compound, symmetry, system, method, energy cost of swapping two nearby atoms [eV]
trigonal Ni2InSe3, P-3m1, "one indium and one selenium atom with their lattice sites swapped, charge: 0", ML-r2SCAN+rVV10, 2.36
tetragonal CPt9Cd2, P4/mmm, "one cadmium and one carbon atom with their lattice sites swapped, charge: 0", ML-r²SCAN, 0.50
trigonal Ta6InC5, P-3m1, "one carbon and one tantalum atom with their lattice sites swapped, charge: 0", ML-r²SCAN, 11.45
NbMnY, P-62m, "Mn and Nb on each other's sites, charge: 0", ML-r²SCAN, 0.29
tetragonal WRe3C2, I-4m2, "one rhenium and one carbon atom with their lattice sites swapped, charge: 0", ML-r²SCAN, 5.33
hexagonal ScRuSi, -, "one ruthenium and one scandium atom with their lattice sites swapped, charge: 0", ML-r²SCAN, 3.19
Fe35Co21Pd3Rh5, P63/mcm, "Co and Fe on each other's sites, charge: 0", ML-r²SCAN, -0.15
rhombohedral As2Te2O, R-3m, "one arsenic and one tellurium atom with their lattice sites swapped, charge: 0", ML-r2SCAN+rVV10, 0.68
orthorhombic CdSiN2, Pna21, "one silicon and one cadmium atom with their lattice sites swapped, charge: 0", ML-r²SCAN, 4.07
tetragonal GeV4S8, I-4m2, "one germanium and one vanadium atom with their lattice sites swapped, charge: 0", ML-r²SCAN, 1.29
Rh2Au11, P42/mcm, "Rh and Au on each other's sites, charge: 0", ML-r²SCAN, 0.09
cubic Co2TaAl, Fm-3m, "one aluminum and one tantalum atom with their lattice sites swapped, charge: 0", ML-r²SCAN, 1.86